compound & symmetry & functional & −ε′/ε″ (633 nm) \\
\hline
Mn6N & P-31m & ML-r²SCAN & 0.00 \\
orthorhombic Ga7La3Ni4 & Pnna & ML-r²SCAN & 0.11 \\
tetragonal Ag2Ga3Pd4Si & P-4m2 & ML-r²SCAN & 0.66 \\
tetragonal FeGePt2Ru2TaZr & I4/mmm & ML-r2SCAN+rVV10 & 0.01 \\
cubic As20Au3Ba10Cu15Pt2 & F-43m & ML-r²SCAN & 0.04 \\
monoclinic Al4Hg3Sc2 & C2/m & ML-r²SCAN & 0.16 \\
monoclinic B4Ir5Ru4Si6Y2 & Pm & ML-r²SCAN & 0.02 \\
LaRhAgGa2 & I-4m2 & ML-r²SCAN & 0.33 \\
orthorhombic Ca3RhSr & Amm2 & ML-r²SCAN & 0.69 \\
Ca6Al5Ge & Cmmm & ML-r²SCAN & 0.51 \\
orthorhombic Au6In5Pd & Immm & ML-r²SCAN & 1.31 \\
monoclinic Ge2LaMg3 & C2/m & ML-r²SCAN & 0.01 \\